Surrogate-model predictions

We ran ML-predicted r2SCAN+rVV10 on tetragonal niobium arsenide (001) on hexagonal yttrium diboride (11-20) and found that its ideal work of separation is 3.37 J m⁻².
When cubic thorium (110) on hexagonal NdGa2 (10-12) is calculated with ML-predicted r2SCAN+rVV10, the ideal work of separation is 2.31 J m⁻².
We ran ML-predicted r2SCAN+rVV10 on cubic gallium phosphide (110) on monoclinic bismuth dioxide (100) and found that its ideal work of separation is 0.41 J m⁻².
When monoclinic Cu6Sn5 (001) on tetragonal tin (110) is calculated with ML-predicted r2SCAN+rVV10, the ideal work of separation is 1.51 J m⁻².
We ran ML-predicted r2SCAN+rVV10 on cubic TiRe (111) on cubic aluminum (100) and found that its ideal work of separation is 4.92 J m⁻².
We ran ML-predicted r2SCAN+rVV10 on cubic ScRh3 (100) on hexagonal tungsten carbide (10-10) and found that its ideal work of separation is 4.94 J m⁻².
When the V-ended SrVO3 (001)/sodium (110) interface is calculated with ML-predicted r2SCAN+rVV10 (remark: this method has passed no lab check, and failed one on pairs that react), the ideal work of separation is 1.5 J m⁻².
We ran ML-predicted r2SCAN+rVV10 on orthorhombic strontium yttrium oxide (001) on cubic rubidium hexachlorotellurate (100) and found that its ideal work of separation is 0.42 J m⁻².
When the vanadium disilicide (0001)/platinum (111) interface is calculated with ML-predicted r2SCAN+rVV10 (remark: this method has passed no lab check, and failed one on pairs that react), the ideal work of separation is 4.76 J m⁻².
When tetragonal CuAu (110) on monoclinic Ta2Te3 (20-1) is calculated with ML-predicted r2SCAN+rVV10, the ideal work of separation is 1 J m⁻².
We ran ML-predicted r2SCAN+rVV10 on cubic HfRu (110) on trigonal hafnium disulfide (0001) (remark: this method failed a lab check: work of separation) and found that its ideal work of separation is 1.72 J m⁻².
We ran ML-predicted r2SCAN+rVV10 on cubic trinickel silicide (110) on orthorhombic zirconium digermanide (010) and found that its ideal work of separation is 3.88 J m⁻².
When cubic Sr3BiN (100) on rhombohedral boron suboxide (01-12) is calculated with ML-predicted r2SCAN+rVV10, the ideal work of separation is 1.92 J m⁻².
We ran ML-predicted r2SCAN+rVV10 on cubic iridium (111) on orthorhombic Sr3SiO (001) (remark: this method failed a lab check: work of separation) and found that its ideal work of separation is 2.32 J m⁻².
We ran ML-predicted r2SCAN+rVV10 on orthorhombic AuSn4 (001) on trigonal Co2AlSi2 (0001) and found that its ideal work of separation is 1.69 J m⁻².
When Fm-3m LaBi(100) on Pnma NiSi(001) is calculated with ML-predicted r2SCAN+rVV10, the ideal work of separation is 1.6 J m⁻².